Q: What does ML-r2SCAN give for Mg9Zn3S8O4 in Pmn21?
A: The m*_pol (electron) is 0.366 m_0.

Q: What does ML-r2SCAN give for Be2Zn2In2SiN6 in No. 15?
A: The m*_pol (electron) is 0.264 m_0.